Estimates, from a fitted model

# ML-estimated highest Γ-point phonon frequency [cm⁻¹]; ML-estimated linear thermal expansion coefficient [10⁻⁶/K]; ML-estimated thermal conductivity κ [W/(cm K)]; ML-estimated Debye temperature [K]
Li$_{2}$Ni(MoO$_{4}$)$_{2}$, 920, 15.9, 0.0237, 437
Ba$_{6}$Y$_{3}$Br$_{19}$, 172, 27.4, 0.0066, 162
Cmce Cs$_{3.9}$F$_{10}$Rb$_{0.1}$Zn$_{3}$, 486, 23.2, 0.0112, 229
LuC$_{12}$, 1698, 5.8, 0.55, 714
Ni$_{3}$PS$_{4}$I$_{3}$, 599, 17.1, 0.0225, 180
Ho2FeC2, 731, 9.1, 0.0410, 349
CsP$_{3}$, 600, 27.9, 0.0170, 157
CoPVO$_{5}$, 1107, 7.9, 0.0481, 501
C2/c Sm$_{2}$SeCl$_{4}$, 269, 20.6, 0.0088, 232
HTa$_{0.05}$V$_{0.95}$Si$_{2}$O$_{6}$, 1870, 7.0, 0.052, 570
Gd$_{0.94}$Eu$_{0.06}$H$_{3}$O$_{3}$, 3435, 15.0, 0.0287, 386
Zn$_{2}$Si, 263, 13.6, 0.085, 413
Pb$_{2}$MgSeO$_{6}$, 867, 15.0, 0.0140, 287
Cl$_{17}$H$_{22}$Ni$_{10}$, 2087, 24.1, 0.0290, 248
SmVSe2O8, 932, 12.2, 0.0161, 360
SeO$_{12}$, 1484, 37.1, 0.0199, 205
Eu$_{2}$CrCuO$_{7}$, 802, 7.8, 0.0328, 345
CuSn$_{2}$P$_{2}$, 314, 12.1, 0.164, 276
RhAu$_{0.99}$Ag$_{0.01}$C$_{2}$, 1265, 9.3, 0.175, 300
SbSe, 199, 18.4, 0.0103, 191
EuCo$_{3}$(BO$_{3}$)$_{4}$, 1319, 6.6, 0.067, 549
BTe$_{3}$As$_{7}$, 652, 15.5, 0.0149, 193
CeO$_{6}$, 1160, 21.3, 0.0247, 257
Rb$_{2}$LiSc$_{0.99}$Cr$_{0.01}$F$_{6}$, 509, 26.0, 0.0191, 357